Within ML-r²SCAN, TiMn2TeIr4 (C2/m) is found to have a largest atomic magnetic moment of 3.85 μB.
Within ML-r²SCAN, SrRu3Mo (Pm-3m) is found to have an elastic stiffness constant C44 of 65.3 GPa.